Learned estimates of DFT results for known or invented materials

Crystal & Space group & Case & Theory & Remark & Result \\
\hline
monoclinic F6KNaTi & P2_1/m & - & ML-r2SCAN & - & electronic permittivity 2.13 \\
SrMg2O3 & I222 & - & ML-r2SCAN & - & electron effective mass 0.42 m_e \\
orthorhombic CrCu4 & Pnnm & - & ML-revTPSS & - & formation energy 0.16 eV/atom \\
tetragonal calcium molybdate (CaMoO4) & I4_1/a & Mn on the Mo site (Mn_Mo) & ML-r²SCAN with HSE06 band edges & further charges may be stable & transition level above valence band (0/-1) 2.49 eV \\
cubic Ba2MnO6Te & Fm-3m & - & ML-PBEsol & - & predicted band gap 0.33 eV \\
SrHf0.5Ge0.5O3/SrSnO3 interface, strained to BiAlO3 (001) & - & - & an ML model of a dielectric-dependent hybrid+SOC & this method failed a lab check & hole barrier from the first layer into the second 0.28 eV \\
wurtz-stannite CdCu2S4Si & - & migration of the Cu interstitial, ion charge: 1, path: the easiest & ML-HSE06 on a learned potential's paths & - & migration barrier 0.22 eV \\
orthorhombic Cl5Cs2Nd(001) slab & Pnma & - & ML-r²SCAN+rVV10 & 4f levels left out & ionization potential 6.51 eV \\